Surrogate-model predictions

hafnon, HfSiO4, vacancy-assisted S on O sites (with V_O) in charge state +1
functional: ML-estimated r2SCAN
migration barrier: 3.33 eV

4H-SiC (P63mc), complex of a carbon atom at an interstitial site and interstitial potassium
functional: ML-estimated HSE06
binding energy (attraction positive) for C_i(0) + K_i(+1) → C_i–K_i(+1): 0.65 eV